Estimates from a network trained on simulations for possibly hypothetical materials:

ML-r2SCAN+SOC run on rhombohedral CaB2S4 in R-3 finished: SOC-corrected r2SCAN band gap = 3.08 eV
ML-r2SCAN+SOC run on AlTaO4 in Pnc2 finished: SOC-corrected r2SCAN band gap = 4.11 eV
ML-r2SCAN+SOC run on orthorhombic KTl3F12 in Fdd2 finished: SOC-corrected r2SCAN band gap = 2.22 eV
ML-r2SCAN+SOC run on orthorhombic Na2MgBr4 in Cmmm finished: SOC-corrected r2SCAN band gap = 4.92 eV
ML-r2SCAN+SOC run on triclinic C5H5AgIN5O4 in P-1 finished: SOC-corrected r2SCAN band gap = 2.36 eV
ML-r2SCAN+SOC run on tetragonal Rb2MnGeTe4 in I-42m finished: SOC-corrected r2SCAN band gap = 0.71 eV
ML-r2SCAN+SOC run on cubic ZnRh2Se4 in Fd-3m finished: SOC-corrected r2SCAN band gap = 0.60 eV
ML-r2SCAN+SOC run on triclinic Na2Sr6Cr2ON8 in P-1 finished: SOC-corrected r2SCAN band gap = 1.94 eV
ML-r2SCAN+SOC run on cubic Fr2RbScF6 in Fm-3m finished: SOC-corrected r2SCAN band gap = 7.22 eV
ML-r2SCAN+SOC run on CdCl2·2H2O in C2/m finished: SOC-corrected r2SCAN band gap = 4.36 eV
ML-r2SCAN+SOC run on Rb2Ge4Se2O11 in Cmme finished: SOC-corrected r2SCAN band gap = 3.51 eV
ML-r2SCAN+SOC run on monoclinic Li4Zn2SbPH2 in C2 finished: SOC-corrected r2SCAN band gap = 1.60 eV